| compound | space group | method | electronic polarizability α_e [Å³ per formula unit] |
|---|---|---|---|
| Os2ZrSi | Fm-3m | ML-DFT-r2SCAN | 11.6 |
| Mg3Ga2Ge4O14 | #5 | ML-DFT-r2SCAN | 27.1 |
| ScTaF6 | Fm-3m | ML-DFT-HSE06 | 9.9 |
| CH3Br3S | #14 | ML-DFT-HSE06 | 17.6 |